{"formula": "BeHg2SeTe2", "sg": "Cmc2_1", "case": "(100)-oriented surface, from the bulk band edges", "xc": "ML-HSE06", "ionization energy [eV]": 5.38}
{"formula": "YMnAlO5", "sg": "Pbam", "case": "(100) surface, from the bulk band edges", "xc": "ML-HSE06", "ionization energy [eV]": 6.95}
{"formula": "C21H13ClO", "sg": "P-1", "case": "(010) surface, from the bulk band edges", "xc": "ML-HSE06", "ionization energy [eV]": 5.46}
{"formula": "CsK13ReRh3O15", "sg": "C2/m", "case": "(001) surface, from the bulk band edges", "xc": "ML-HSE06", "ionization energy [eV]": 2.51}
{"formula": "Br4GaK", "sg": "P2_1/c", "case": "(100)-oriented surface, from the bulk band edges", "xc": "ML-r²SCAN+rVV10", "ionization energy [eV]": 7.22}
{"formula": "CoO8P4", "sg": "C2", "case": "(001)-oriented surface, from the bulk band edges", "xc": "ML-r²SCAN+U", "ionization energy [eV]": 6.71}
{"formula": "Zr2Te3As5Br3O20F2", "sg": "P-1", "case": "(001) surface, from the bulk band edges", "xc": "ML-HSE06", "ionization energy [eV]": 7.51}
{"formula": "Al6Lu17O36Os", "sg": "P1", "case": "(31-2)-oriented surface, from the bulk band edges", "xc": "ML-r²SCAN", "ionization energy [eV]": 4.29}
{"formula": "F4Fr2Sr", "sg": "I4/mmm", "case": "(110)-oriented surface, from the bulk band edges", "xc": "ML-HSE06", "ionization energy [eV]": 7.86}
{"formula": "LaSbTe3", "sg": "P2/m", "case": "(001)-oriented surface, from the bulk band edges", "xc": "ML-HSE06", "ionization energy [eV]": 5.39}
{"formula": "NdO4P", "sg": "I4_1/amd", "case": "(321)-oriented surface, from the bulk band edges", "xc": "ML-HSE06", "remark": "4f levels left out", "ionization energy [eV]": 8.45}
{"formula": "HfInO4Rb", "sg": "Pm", "case": "(001)-oriented surface, from the bulk band edges", "xc": "ML-HSE06", "ionization energy [eV]": 3.71}
{"formula": "C22H24O16Sm2", "sg": "P-1", "case": "(010) surface, from the bulk band edges", "xc": "ML-HSE06", "remark": "4f levels left out", "ionization energy [eV]": 6.82}
{"formula": "Lu2Mo4O15", "sg": "P2_1/c", "case": "(100)-oriented surface, from the bulk band edges", "xc": "ML-r²SCAN", "ionization energy [eV]": 8.84}
{"formula": "As2Ba2MnO8", "sg": "P2_1/c", "case": "(001)-oriented surface, from the bulk band edges", "xc": "ML-HSE06", "ionization energy [eV]": 5.68}
{"formula": "BaNb2O6", "sg": "P1", "case": "(101) surface, from the bulk band edges", "xc": "ML-r²SCAN", "ionization energy [eV]": 6.32}
{"formula": "AgAuK2S2", "sg": "C2/m", "case": "(11-1)-oriented surface, from the bulk band edges", "xc": "ML-r²SCAN+rVV10", "ionization energy [eV]": 4.12}
{"formula": "Cl6Cs2KLa", "sg": "P2_1/c", "case": "(001)-oriented surface, from the bulk band edges", "xc": "ML-HSE06", "ionization energy [eV]": 7.48}
{"formula": "CrBSe3", "sg": "R-3c", "case": "(0001) surface, from the bulk band edges", "xc": "ML-r²SCAN+U", "ionization energy [eV]": 5.69}
{"formula": "InMgPSe", "sg": "R3m", "case": "(11-20)-oriented surface, from the bulk band edges", "xc": "ML-r²SCAN+rVV10", "ionization energy [eV]": 5.66}
{"formula": "AgZnPSe4", "sg": "Pna21", "case": "(210) surface, from the bulk band edges", "xc": "ML-r²SCAN", "ionization energy [eV]": 5.88}
{"formula": "ordered Sr0.25Ca0.75Cl2", "sg": "Pm-3m", "case": "(100)-oriented surface, from the bulk band edges", "xc": "ML-HSE06", "ionization energy [eV]": 8.15}
{"formula": "Cr2MnO8", "sg": "Pnnm", "case": "(110)-oriented surface, from the bulk band edges", "xc": "ML-HSE06", "ionization energy [eV]": 10.22}
{"formula": "CdHg2Se5Zn2", "sg": "Imm2", "case": "(100)-oriented surface, from the bulk band edges", "xc": "ML-r²SCAN+rVV10", "ionization energy [eV]": 5.57}
{"formula": "Bi3InSe6", "sg": "Cmc21", "case": "(010) surface, from the bulk band edges", "xc": "ML-HSE06", "ionization energy [eV]": 6.10}
{"formula": "BiInS3", "sg": "P2_1/m", "case": "(101)-oriented surface, from the bulk band edges", "xc": "ML-HSE06", "ionization energy [eV]": 6.34}
{"formula": "As2GeKZn", "sg": "P-1", "case": "(110)-oriented surface, from the bulk band edges", "xc": "ML-r²SCAN+rVV10", "ionization energy [eV]": 3.85}
{"formula": "AsCaKO4", "sg": "Pnma", "case": "(210)-oriented surface, from the bulk band edges", "xc": "ML-r²SCAN", "ionization energy [eV]": 6.95}
{"formula": "EuO6SbSn", "sg": "P312", "case": "(0001)-oriented surface, from the bulk band edges", "xc": "ML-HSE06", "ionization energy [eV]": 7.61}
{"formula": "AsP3Sn2Zn2", "sg": "C2", "case": "(100)-oriented surface, from the bulk band edges", "xc": "ML-HSE06", "ionization energy [eV]": 5.50}
{"formula": "ScLaO3", "sg": "R-3", "case": "(10-11) surface, from the bulk band edges", "xc": "ML-r²SCAN", "ionization energy [eV]": 5.23}
{"formula": "CsP2ScSe6", "sg": "P2_13", "case": "(201)-oriented surface, from the bulk band edges", "xc": "ML-HSE06", "ionization energy [eV]": 6.18}